Surrogate-model predictions

Q: What does estimated hybrid DFT (HSE06) give for a lanthanum atom occupying a hafnium lattice site adjacent to a potassium interstitial defect (La_Hf–K_i) in m-hafnium(IV) oxide?
A: The pair binding energy for La_Hf[+1] + K_i[+1] -> (La_Hf-K_i)[+2] (energy released on pairing) is 0.11 eV.

Task: estimate the surrogate hybrid DFT (HSE06) result for As on Ga's site next to Fe on Ga's site in zinc-blende GaAs (F-43m) (remark: shallow levels aren't counted).
Answer: transition level ε(0/−1) measured from the VBM 1.12 eV

Q: What does ML-predicted hybrid DFT (HSE06) give for Fe on Al's site next to Ge on Al's site in wurtzite AlN (P63mc)?
A: The pair binding energy for neutral pair from neutral constituents (energy released on pairing) is 2.46 eV.

Task: estimate the ML-estimated hybrid DFT (HSE06) result for a scandium atom occupying a magnesium lattice site adjacent to a potassium interstitial defect (Sc_Mg–K_i) in B1 magnesium monoxide (remark: shallow levels aren't counted).
Answer: transition level ε(+2/+1) measured from the VBM 5.69 eV

Q: What does ML-predicted hybrid DFT (HSE06) give for an indium atom occupying a boron lattice site adjacent to an yttrium atom occupying a boron lattice site (InB–YB) in h-boron nitride (P63/mmc, no. 194)?
A: The pair binding energy for In_B[0] + Y_B[0] -> (In_B-Y_B)[0] (energy released on pairing) is 0.35 eV.

Task: estimate the surrogate hybrid DFT (HSE06) result for interstitial Ni next to interstitial vanadium (V, which isn't a vacancy) in diamond cubic Si (Fd-3m).
Answer: pair binding energy for Ni_i[0] + vanadium_i[+2] -> (Ni_i-vanadium_i)[+2] (energy released on pairing) 0.19 eV

Task: estimate the surrogate hybrid DFT (HSE06) result for a gallium atom occupying a silicon lattice site adjacent to a selenium atom occupying a nitrogen lattice site (GaSi–SeN) in Si2N2O (disilicon dinitride oxide) (Cmc21, no. 36).
Answer: pair binding energy for Ga_Si[0] + Se_N[+1] -> (Ga_Si-Se_N)[+1] (energy released on pairing) 0.64 eV

Task: estimate the ML-hybrid DFT (HSE06) result for a selenium atom occupying a sulfur lattice site adjacent to a silicon atom occupying a tungsten lattice site (SeS–SiW) in 2H-tungsten(IV) sulfide (remark: shallow levels aren't counted).
Answer: transition level ε(0/−1) measured from the VBM 0.31 eV

Task: estimate the surrogate hybrid DFT (HSE06) result for Mg on Zn's site next to Ni on Zn's site in wurtzite ZnO (P63mc) (remark: shallow levels aren't counted).
Answer: transition level ε(+1/0) measured from the VBM 0.28 eV

Task: estimate the surrogate hybrid DFT (HSE06) result for a rhenium atom occupying an indium lattice site adjacent to a vanadium interstitial defect in bixbyite diindium trioxide (Ia-3, no. 206).
Answer: pair binding energy for Re_In[+3] + vanadium_i[+3] -> (Re_In-vanadium_i)[+6] (energy released on pairing) -2.64 eV

Q: What does ML-estimated hybrid DFT (HSE06) give for a substitutional phosphorus dopant adjacent to an iron interstitial defect (P_Ge–Fe_i) in diamond-cubic germanium?
A: The pair binding energy for neutral pair from neutral constituents (energy released on pairing) is 0.06 eV.

Q: What does ML-hybrid DFT (HSE06) give for silicon on the hafnium site adjacent to a fluorine interstitial defect (Si_Hf–F_i) in HfSiO4 (hafnium(IV) silicate) (I41/amd, no. 141) (remark: shallow levels aren't counted)?
A: The transition level ε(+1/0) measured from the VBM is 1.27 eV.